Estimated by a model fitted to DFT

Calculations on a magnesium-for-carbon substitution adjacent to an interstitial oxygen atom in 4H-CSi [No. 186] with ML-predicted HSE06 hybrid DFT (remark: shallow levels aren't counted) yield a (2-/-) CTL above the VBM of 2.54 eV.

Calculations on a rhenium-for-hafnium substitution adjacent to an interstitial carbon atom in monoclinic HfO2 with ML-HSE06 hybrid DFT (remark: shallow levels aren't counted) yield a (2+/3+) CTL above the VBM of 2.49 eV.

Calculations on a lanthanum-for-indium substitution adjacent to a lithium-for-zinc substitution in GaInO4Zn [No. 10] (ordered arrangement of the alloy atoms) with estimated HSE06 hybrid DFT (remark: shallow levels aren't counted) yield a (0/+) CTL above the VBM of 0.28 eV.

Calculations on interstitial C next to interstitial Fe in monoclinic ZrO2 [P21/c] with estimated HSE06 hybrid DFT (remark: shallow levels aren't counted) yield a (6+/7+) CTL above the VBM of 0.84 eV.

Calculations on Ga on Si's site next to interstitial C in beta-Si3N4 [P63/m] with ML-predicted HSE06 hybrid DFT (remark: shallow levels aren't counted) yield a (0/+) CTL above the VBM of 1.73 eV.

With surrogate HSE06 hybrid DFT, we obtain for interstitial Ga next to interstitial vanadium (V, which isn't a vacancy) in beta-Ga2O3 [C2/m] (remark: shallow levels aren't counted) a (-/+) CTL above the VBM of 4.13 eV.

Calculations on a tantalum-for-hafnium substitution adjacent to a zinc-for-zirconium substitution in ordered Hf0.5Zr0.5O2 [No. 7] (ordered arrangement of the alloy atoms) with ML-estimated HSE06 hybrid DFT (remark: shallow levels aren't counted) yield a (2-/-) CTL above the VBM of 5.01 eV.

With estimated HSE06 hybrid DFT, we obtain for an interstitial fluorine atom adjacent to an interstitial nickel atom in rutile O2Sn (remark: shallow levels aren't counted) a (0/+) CTL above the VBM of 2.3 eV.

With surrogate HSE06 hybrid DFT, we obtain for interstitial vanadium (V, which isn't a vacancy) next to interstitial vanadium (V, which isn't a vacancy) in diamond cubic Si [Fd-3m] (remark: shallow levels aren't counted) a (0/+) CTL above the VBM of 0.73 eV.

With ML-estimated HSE06 hybrid DFT, we obtain for an interstitial potassium atom adjacent to an interstitial nitrogen atom in rutile GeO2 [No. 136] (remark: shallow levels aren't counted) a (2+/3+) CTL above the VBM of 0.58 eV.

With estimated HSE06 hybrid DFT, we obtain for a niobium-for-scandium substitution adjacent to a rhenium-for-scandium substitution in bixbyite O3Sc2 (remark: shallow levels aren't counted) a (-/0) CTL above the VBM of 4.97 eV.

Calculations on Cd on Ga's site next to Hf on Ga's site in wurtzite GaN [P63mc] with estimated HSE06 hybrid DFT (remark: shallow levels aren't counted) yield a (0/+) CTL above the VBM of 0.07 eV.